# Properties predicted by machine learning

compound & space group & case & method & remark & result \\
\hline
a-Si$_{0.5}$Ca$_{0.3}$B$_{0.13}$Al$_{0.07}$O$_{0.702}$N$_{0.598}$ & - & - & ML-r2SCAN+rVV10 & a learned potential made the glass & mass density (ρ) 2.76 g cm⁻³ \\
KSr$_2$InO$_4$ & P2/m, No. 10 & - & ML-HSE06 hybrid DFT & - & predicted VBM–CBM gap 3.57 eV \\
Hf$_8$Mg$_3$TaIn$_3$W & P4/mmm, No. 123 & - & ML-DFT (PBEsol) & - & electrical resistivity at 300 K 59 μΩ·cm \\
CuScAlO$_4$ & P2/c, No. 13 & - & ML-HSE06 hybrid DFT & - & predicted VBM–CBM gap 3.26 eV \\
BaMgZrSnO$_6$ & I4mm, No. 107 & - & ML-DFT (PBEsol) & - & predicted VBM–CBM gap 2.78 eV \\
VPt$_2$ on top of InGaAs$_2$ (110) & - & - & ML-r2SCAN with HSE06 band edges & this method failed a lab check & n-type Schottky barrier -0.05 eV \\
Ga(010) on In2O3(01−12) (corundum structure) & - & - & ML-r2SCAN+rVV10 & this method failed a lab check & interfacial work of separation 1.65 J/m^2 \\
Y$_4$Zn$_9$Ir$_3$Pt$_3$Au$_9$ & P4/nmm, No. 129 & - & ML-r2SCAN meta-GGA & - & predicted VBM–CBM gap 0.00 eV \\
K3CrO4Cl & P-43m & - & ML-r2SCAN meta-GGA & - & electron band mass 8.5 m₀ \\
Pd$_{14}$AuSb & P4/mmm, No. 123 & - & ML-r2SCAN meta-GGA & - & shear elastic modulus 40.4 GPa \\
tin dioxide (110) surface & Fdd2, No. 43 & - & an ML model of the study of adsorption in HSE06 (starting from r2SCAN+rVV10's structures) & - & hybrid-DFT (HSE06) adsorption energy for *O 3.58 eV \\
Y$_7$Cd$_3$Ga$_9$Au$_3$ & I4/mmm, No. 139 & - & ML-DFT (PBEsol) & - & predicted VBM–CBM gap 0.00 eV \\
CdIn4Te3 & P2/c & (011) surface & ML-r2SCAN meta-GGA & - & WF 4.18 eV \\
Mg$_3$Ag$_4$Al (0001) surface & R$\bar{3}$m, No. 166 & - & ML-r2SCAN meta-GGA & - & surface formation energy 1.09 J/m^2 \\
junction between KNbO$_3$ and BaSnO$_3$ on a (001) Sr$_{0.5}$Pb$_{0.5}$HfO$_3$ substrate & - & - & an ML model of a dielectric-dependent hybrid+SOC & this method failed a lab check & valence band offset (KNbO$_3$ relative to BaSnO$_3$) 0.72 eV \\
sodium yttrium molybdate & P$\bar{1}$, No. 2 & - & ML-r2SCAN+rVV10 & - & shear elastic modulus 32.9 GPa \\